Estimated by a model fitted to DFT

film of FeP2(001) [Pnnm] on MgTiO3(01-12) [R-3] | ML-estimated r2SCAN+rVV10 | work of separation: 1.65 J/m²
P63/mmc YSF(10-10) on R-3m KHoS2(10-14) | ML-estimated r2SCAN+rVV10 | work of separation: 0.55 J/m²
Pm-3n Mo3Ge(100) on P-4m2 HgCdTe2(100) [zincblende (110)] | ML-estimated r2SCAN+rVV10 (remark: this method failed a lab check: work of separation) | work of separation: 1.97 J/m²
film of ErMg(100) [Pm-3m] on Fe4N(100) [Pm-3m] | ML-estimated r2SCAN+rVV10 | work of separation: 3.2 J/m²
film of Ge2ON2(110) [Cmc2_1] on SnNb2O6(100) [C2/c] | ML-estimated r2SCAN+rVV10 | work of separation: 1.29 J/m²
P-3m1 ZrS2(0001) on P63/mmc WS2(0001) | ML-estimated r2SCAN+rVV10 | work of separation: 0.28 J/m²
film of Zr(0001) on CoSi(001) | ML-estimated r2SCAN+rVV10 (remark: this method has passed no lab check, and failed one on pairs that react) | work of separation: 4.27 J/m²
P-3m1 ZrTe2(0001) on R-3m Cs2O(0001) | ML-estimated r2SCAN+rVV10 (remark: this method failed a lab check: work of separation) | work of separation: 0.55 J/m²
film of MoO2(100) [P2_1/c] on BeO(0001)B [P6_3mc] | ML-estimated r2SCAN+rVV10 (remark: this method failed a lab check: work of separation) | work of separation: 1.31 J/m²
P4/mbm Mo3B2(201) on P-6m2 NbN(10-12) | ML-estimated r2SCAN+rVV10 | work of separation: 4.5 J/m²
film of SrRuO3(010) [Pnma] on NaInS2(10-14) [R-3m] | ML-estimated r2SCAN+rVV10 (remark: this method failed a lab check: work of separation) | work of separation: 1.74 J/m²
film of YMg(110) [Pm-3m] on BaF2(111) [Fm-3m] | ML-estimated r2SCAN+rVV10 (remark: this method failed a lab check: work of separation) | work of separation: 0.8 J/m²
film of Al(001) on CdF2(111) | ML-estimated r2SCAN+rVV10 (remark: this method failed a lab check: a work of adhesion's change between two substrates) | work of separation: 1.03 J/m²
film of Ta3AlC2(0001) [P6_3/mmc] on Ga2AsP(001) [P-4m2] [zincblende (100)] | ML-estimated r2SCAN+rVV10 (remark: this method failed a lab check: work of separation) | work of separation: 2.87 J/m²
film of Mo5Ge3(100) [I4/mcm] on Ta2Si(101) [I4/mcm] | ML-estimated r2SCAN+rVV10 | work of separation: 3.25 J/m²
film of Y2C3(100) [I-43d] on Na(100) [Im-3m] | ML-estimated r2SCAN+rVV10 | work of separation: 0.79 J/m²